# Approximate values from a learned model for materials that may not exist (not calculations)

| compound | space group | case | functional | remark | result |
|---|---|---|---|---|---|
| iridium copper oxide (IrCu4O4) | P-1, No. 2 | - | ML-r²SCAN+rVV10 | - | estimated energy band gap 0.00 eV |
| Sm2Rh3Al intermetallic | R-3m, No. 166 | (11-26) slab | ML-r2SCAN meta-GGA | - | surface formation energy 1.61 J/m2 |
| Ca8Re2Ni3Au3 | Cm | - | ML-PBEsol + spin-orbit coupling | - | resistivity ρ at 300 K 68 uOhm cm |
| Se0.44Bi0.31Sb0.25 glass | - | - | ML-r²SCAN+rVV10 | a learned potential made the glass | energy of formation -0.20 eV/atom |